P63/mmc Co(0001) on Pnma CaZrO3(001) by ML-r2SCAN+rVV10 (remark: this method failed a lab check) -> interfacial work of separation 1.51 J m-2
Ta3Sb2N5O5 (space group R3c), (13-41)-oriented surface, from the bulk band edges by ML-HSE06 -> ionisation energy 7.25 eV